Machine-learning estimates for known or invented materials:

formula; functional; remark; ideal work of separation [J/m²]
Sr(111) in contact with LaGaO3(100) (orthorhombic perovskite structure); ML-r2SCAN+rVV10; this method failed a lab check; 1.60
RuAl(110) in contact with Nb2O5(100) (B-type pentoxide structure); ML-r2SCAN+rVV10; this method failed a lab check; 1.46
Bi(0001) in contact with TiO2-terminated SrTiO3(001) (cubic perovskite structure); ML-r2SCAN+rVV10; this method failed a lab check; 0.43
In(101) in contact with Nb-terminated NbB2(0001) (aluminium diboride structure); ML-r2SCAN+rVV10; this method failed a lab check; 3.21
Ga(010) in contact with YF3(001) (β-YF3 structure); ML-r2SCAN+rVV10; this method failed a lab check; 0.48
Tl(0001) in contact with YB6(111) (calcium hexaboride structure); ML-r2SCAN+rVV10; this method failed a lab check; 0.83
Os(0001) in contact with BeO(10−10) (wurtzite structure); ML-r2SCAN+rVV10; this method failed a lab check; 0.86
Pb(111) in contact with C(111) (diamond structure); ML-r2SCAN+rVV10; this method failed a lab check; 0.48
Cu3Au(111) on Mo2C(111) (ζ-Fe2N structure); ML-r2SCAN+rVV10; this method failed a lab check; 2.99
Ce(001) in contact with BiOCl(001) (matlockite structure); ML-r2SCAN+rVV10; this method failed a lab check; 1.01
Cu(001) in contact with PbO(001) (litharge structure); ML-r2SCAN+rVV10; this method failed a lab check; 0.74
W(110) in contact with TiSi2(010) (C54 structure); ML-r2SCAN+rVV10; this method failed a lab check; 4.47